Machine-learning estimates for materials that may not exist (not first-principles results).

BaxPb1−xTiO3 (x = 0.5)/KTaO3 (substrate: LaInO3(001)) | an ML model of a dielectric-dependent hybrid+SOC (remark: this method failed a lab check) | conduction band lineup (second layer measured from the first layer) 0.29 eV
AgNbO3/BiLuO3 (substrate: KTaO3(001)) | an ML model of a dielectric-dependent hybrid+SOC (remark: this method failed a lab check) | conduction band lineup (second layer measured from the first layer) 1.73 eV
β-AlxIn1−xGaO3 (x = 0.5)/β-(AlxGa1−x)2O3 (x = 0.625) (substrate: β-Al1.25In0.5Ga0.25O3(001)) | an ML model of a dielectric-dependent hybrid+SOC (remark: this method failed a lab check) | conduction band lineup (second layer measured from the first layer) 1.07 eV
β-Al1.25In0.5Ga0.25O3/β-(AlxIn1−x)2O3 (x = 0.75) (substrate: β-Al0.25In0.25Ga1.5O3(010)) | an ML model of a dielectric-dependent hybrid+SOC (remark: this method failed a lab check) | conduction band lineup (second layer measured from the first layer) 0.41 eV
BaxPb1−xTiO3 (x = 0.5)/SrSnO3 (substrate: NaTa0.5Sb0.5O3(001)) | an ML model of a dielectric-dependent hybrid+SOC (remark: this method failed a lab check) | conduction band lineup (second layer measured from the first layer) 0.55 eV
PbHf0.25Ti0.75O3/K0.5Na0.5SbO3 on GdScO3(001) | an ML model of a dielectric-dependent hybrid+SOC (remark: this method failed a lab check) | conduction band lineup (second layer measured from the first layer) -1.88 eV
BaHfxTi1−xO3 (x = 0.75)/KTaO3 (substrate: Ba0.5Pb0.5TiO3(001)) | an ML model of a dielectric-dependent hybrid+SOC (remark: this method failed a lab check) | conduction band lineup (second layer measured from the first layer) -0.67 eV
AgSbO3/BiInO3 (substrate: Sr0.5Pb0.5Sn0.5Ti0.5O3(001)) | an ML model of a dielectric-dependent hybrid+SOC (remark: this method failed a lab check) | conduction band lineup (second layer measured from the first layer) 2.73 eV
NaSbS3/SrxCa1−xTiO3 (x = 0.5) (substrate: SrTiO3(001)) | an ML model of a dielectric-dependent hybrid+SOC (remark: this method failed a lab check) | conduction band lineup (second layer measured from the first layer) 0.45 eV
PbSn0.75Ti0.25O3/Sr0.5Pb0.5HfO3 on Ba0.5Ca0.5ZrO3(001) | an ML model of a dielectric-dependent hybrid+SOC (remark: this method failed a lab check) | conduction band lineup (second layer measured from the first layer) 1.13 eV
NaTaO3/YAl0.5Lu0.5O3 on KTaO3(001) | an ML model of a dielectric-dependent hybrid+SOC (remark: this method failed a lab check) | conduction band lineup (second layer measured from the first layer) 2.88 eV
β-Al0.5Ga1.5O3/β-Al0.5In0.25Ga1.25O3 on β-In0.5Sc1.5O3(010) | an ML model of a dielectric-dependent hybrid+SOC (remark: this method failed a lab check) | conduction band lineup (second layer measured from the first layer) -0.18 eV
β-AlGaO3/β-Al1.5Ga0.5O3 on β-Ga2O3(001) | an ML model of a dielectric-dependent hybrid+SOC (remark: this method failed a lab check) | conduction band lineup (second layer measured from the first layer) 0.37 eV
SrGeO3/CaTiO3 (substrate: Sr0.5Pb0.5Ti0.75Ge0.25O3(001)) | an ML model of a dielectric-dependent hybrid+SOC (remark: this method failed a lab check) | conduction band lineup (second layer measured from the first layer) 1.65 eV
KxNa1−xSbO3 (x = 0.5)/PbTiO3 (substrate: AgTa0.25Nb0.75O3(001)) | an ML model of a dielectric-dependent hybrid+SOC (remark: this method failed a lab check) | conduction band lineup (second layer measured from the first layer) 1.91 eV
β-Al0.25In0.25Ga1.5O3/β-Al1.25Ga0.75O3 on β-Al0.5Ga1.5O3(−201) | an ML model of a dielectric-dependent hybrid+SOC (remark: this method failed a lab check) | conduction band lineup (second layer measured from the first layer) 0.97 eV
β-(InxGa1−x)2O3 (x = 0.125)/β-(AlxIn1−x)2O3 (x = 0.75) (substrate: β-AlIn0.5Ga0.5O3(010)) | an ML model of a dielectric-dependent hybrid+SOC (remark: this method failed a lab check) | conduction band lineup (second layer measured from the first layer) 1.04 eV
K0.5Na0.5Ta0.75Sb0.25O3/AgTaxNb1−xO3 (x = 0.25) (substrate: BaSn0.25Ti0.75O3(001)) | an ML model of a dielectric-dependent hybrid+SOC (remark: this method failed a lab check) | conduction band lineup (second layer measured from the first layer) -0.71 eV
NaTaxNb1−xO3 (x = 0.5)/CaZrO3 (substrate: SrHfO3(001)) | an ML model of a dielectric-dependent hybrid+SOC (remark: this method failed a lab check) | conduction band lineup (second layer measured from the first layer) 2.11 eV
KTaO3/PbSnxTi1−xO3 (x = 0.5) (substrate: PbZr0.5Hf0.5O3(001)) | an ML model of a dielectric-dependent hybrid+SOC (remark: this method failed a lab check) | conduction band lineup (second layer measured from the first layer) 0.23 eV
Sr0.5Ca0.5ZrO3/NaSbO3 on NaTa0.5Sb0.5O3(001) | an ML model of a dielectric-dependent hybrid+SOC (remark: this method failed a lab check) | conduction band lineup (second layer measured from the first layer) -2.95 eV
β-Al1.5In0.25Ga0.25O3/β-(AlxGa1−x)2O3 (x = 0.625) (substrate: β-Al0.75Ga1.25O3(010)) | an ML model of a dielectric-dependent hybrid+SOC (remark: this method failed a lab check) | conduction band lineup (second layer measured from the first layer) 0.39 eV
BaxPb1−xZrO3 (x = 0.5)/AgSbO3 (substrate: BaSn0.5Ti0.5O3(001)) | an ML model of a dielectric-dependent hybrid+SOC (remark: this method failed a lab check) | conduction band lineup (second layer measured from the first layer) -3.14 eV
β-Al1.25In0.25Ga0.5O3/β-Al1.5In0.5O3 on β-Ga2O3(−201) | an ML model of a dielectric-dependent hybrid+SOC (remark: this method failed a lab check) | conduction band lineup (second layer measured from the first layer) 0.24 eV